Estimated by a model fitted to DFT

compound & symmetry & case & theory & remark & result \\
\hline
4H-silicon carbide & - & S at the C position adjacent to K at the Si position & ML-predicted HSE06 hybrid DFT & shallow levels aren't counted & transition level ε(0/−1) measured from the VBM 1.51 eV \\
MgO & Fm-3m & Sc on Mg's site next to Y on Mg's site & ML-estimated HSE06 hybrid DFT & - & binding energy for Sc_{Mg} (q = 0) + Y_{Mg} (q = 0) + e⁻ ⇌ (Sc_{Mg}-Y_{Mg}) (q = -1) (isolated defects minus complex) 0.72 eV \\
rutile germanium dioxide & P4_2/mnm & Mg at the Ge position adjacent to Hf at the Ge position & ML-HSE06 hybrid DFT & shallow levels aren't counted & transition level ε(+1/0) measured from the VBM 0.13 eV \\
theta-alumina & C2/m & P at the O position adjacent to Na at the Al position & ML-HSE06 hybrid DFT & - & binding energy for Fermi level at the conduction band minimum (isolated defects minus complex) -1.1 eV \\
baddeleyite-type hafnium oxide & - & Sc at the Hf position adjacent to Fe at the Hf position & ML-estimated HSE06 hybrid DFT & shallow levels aren't counted & transition level ε(−1/−2) measured from the VBM 1.41 eV \\
beta-silicon nitride & - & Si on the N site adjacent to In at the Si position & estimated HSE06 hybrid DFT & shallow levels aren't counted & transition level ε(+1/0) measured from the VBM 2.14 eV \\
tungstenite (tungsten disulfide) & P6_3/mmc & Ni interstitial adjacent to Ti at the W position & surrogate HSE06 hybrid DFT & shallow levels aren't counted & transition level ε(0/−1) measured from the VBM 0.34 eV \\
alpha-quartz silica & P3_221 & Br at the O position adjacent to Be at the Si position & estimated HSE06 hybrid DFT & shallow levels aren't counted & transition level ε(0/−1) measured down from the CBM 5.58 eV \\
silicon & - & B hopping between interstitial positions, 3+ charge state & ML-estimated r2SCAN meta-GGA & - & migration barrier 0.5 eV \\
rutile TiO2 & P42/mnm & Na on Ti's site next to Nb on Ti's site & ML-predicted HSE06 hybrid DFT & shallow levels aren't counted & transition level ε(+1/0) measured down from the CBM 3.09 eV \\
zinc-blende SiGe & F-43m & Hf on Ge's site next to P on Ge's site, an ordered alloy & surrogate HSE06 hybrid DFT & - & binding energy for Fermi level at the conduction band minimum (isolated defects minus complex) 0.13 eV \\
A-lanthanum oxide & - & Zr at the La position adjacent to Ta at the La position & ML-predicted HSE06 hybrid DFT & shallow levels aren't counted & transition level ε(−1/−3) measured down from the CBM 0.25 eV \\